Output of a DFT surrogate for known or invented materials (not calculations)

When a high-temperature BaSiO3(001)/rhombohedral Bi2Se3(0001) junction is calculated with ML-r²SCAN+rVV10 (remark: this method failed a lab check), the work of separation is 0.28 J/m².
We ran ML-r²SCAN with HSE06 band edges on N on Ge's site in Ge7N8 (space group Cm) (in the growth that favours it most) (remark: further charges may be stable) and found that its formation energy with Fermi level in mid gap is 5.64 eV.
We ran ML-r²SCAN+rVV10 on amorphous Zr54Ga32La14 oxynitride with 50% N (remark: a learned potential made the glass) and found that its density is 5.60 g/cm³.
We ran ML-r²SCAN on monoclinic As2CsO8Ta (space group C2/m) and found that its mean electron effective mass is 1.09 electron masses.
When a Bi antisite on the Ba site (BiBa) in rhombohedral B2BaBi2O7 (space group R32) is calculated with ML-HSE (remark: further charges may be stable), the transition level above valence band (+1/0) is 3.05 eV.
We ran ML-r²SCAN+rVV10 on Ni2B(112) covered by La(111) (remark: this method failed a lab check) and found that its work of separation is 3.47 J/m².
When orthorhombic Cd4In2Mg13Te18 (space group Pmm2) is calculated with ML-r²SCAN, the bulk modulus is 34.7 GPa.
We ran an ML model of the study of adsorption in HSE06 (starting from r²SCAN's structures) on the rhombohedral HfMg2N2 (0001) surface (space group R-3m) and found that its adsorption energy of CO by HSE06 is -0.83 eV.
When CsAgPtBr6 (space group P42/mnm) is calculated with ML-r²SCAN+rVV10, the hole mass is 2.17 m_e.
When the tetragonal BCuLaO5Ra (100) surface (space group P4bm) is calculated with ML-r²SCAN, the surface energy is 1.03 J/m².
We ran ML-r²SCAN+rVV10 on amorphous B53N26Si18C3 at 2.467 g/cm³ (remark: a learned potential made the glass) and found that its formation energy is -0.29 eV/atom.
When a Eu-on-Sb substitution in titanium cobalt antimonide (space group F-43m) (under the most favorable growth conditions for the defect) is calculated with ML-r²SCAN with HSE06 band edges (remark: further charges may be stable), the formation energy with Fermi level in mid gap is 2.99 eV.
When the tetragonal B2S4Sr (201) surface (space group P4/nbm) (from the bulk band edges) is calculated with ML-HSE, the ionization potential is 6.43 eV.
When cubic AgMn4Se8 (space group F-43m) is calculated with ML-r²SCAN, the mean linear thermal expansion at 300 K is 12.6 ppm/K.
We ran ML-r²SCAN on amorphous Nb70Si30 (remark: a learned potential made the glass) and found that its formation energy is -0.33 eV/atom.
We ran ML-r²SCAN+rVV10 on orthorhombic Al2LiS3 (space group Cmcm) and found that its hole mass is 1.72 m_e.
We ran ML-r²SCAN on Cd3Y on amorphous Al2O3 (remark: a learned potential made the glass; this method failed a lab check) and found that its effective work function is 3.56 eV.
We ran ML-r²SCAN+rVV10 on MoO2(010) covered by NiAl(110) (remark: this method failed a lab check) and found that its work of separation is 1.53 J/m².
When Al3GaSi12Ge12 (space group C2/c) is calculated with ML-r²SCAN+rVV10, the formation energy is 0.01 eV per atom.
We ran ML-r²SCAN+rVV10 on tetragonal Mg7Mn7S20SiW2 (space group I-42m) and found that its hole mass is 5.8 m_e.
We ran an ML model of the study of a defect (r²SCAN, against HSE06's band edges) on S in an interstitial position (S_i) in monoclinic magnesium metasilicate (space group P21/c) (remark: further charges may be stable) and found that its defect's formation energy in mid-gap, under the growth that favours it is 4.93 eV.
When LiTlNiF6 (space group P42nm) (at 300 K) is calculated with ML-r²SCAN+U, the isotopically pure lattice thermal conductivity is 2.41 W/(m K).
When Pbca PdS2(001) on R-3m Sr3V2O8(01-12) is calculated with ML-r²SCAN+rVV10 with HSE06 band edges, the valence offset (film less substrate) is 2.32 eV.
We ran ML-GGA-PBEsol on the orthorhombic Ba5Mg2 (120) surface (space group Ibam) and found that its surface energy is 0.40 J/m².
When a neutral Hf monovacancy (VHf) in orthorhombic Ag4Ga4Hf3 (space group Immm) (Hf-rich conditions) is calculated with ML-r²SCAN, the formation energy is 2.30 eV.
We ran ML-r²SCAN on monoclinic Fe3Hf4N9Ni (space group P21/c) and found that its estimated band gap is 0.04 eV.
When a film of chalcopyrite CuInTe2(103) on cubic ZnSe(110), fit 2 is calculated with ML-r²SCAN+rVV10 with HSE06 band edges, the valence offset (film less substrate) is 1.08 eV.
We ran ML-HSE on a La atom occupying a Sr lattice site (LaSr) in monoclinic DyNbO6Sr2 (space group P21/c) (remark: further charges may be stable; 4f levels left out) and found that its transition level above valence band (+1/0) is 4.41 eV.
We ran ML-r²SCAN+rVV10 on monoclinic MoO7Y2 (space group P21) and found that its hole mass is 9.7 m_e.
We ran ML-HSE on hexagonal BO3Sb (space group P63mc) and found that its electronic permittivity is 3.46.
When ErH2 on CdS(000-1) is calculated with ML-r²SCAN, the interface energy is -1.80 J/m².
We ran ML-r²SCAN+rVV10 on monoclinic Br4Ca3Cl8Li4Pb (space group P21) and found that its estimated band gap is 4.67 eV.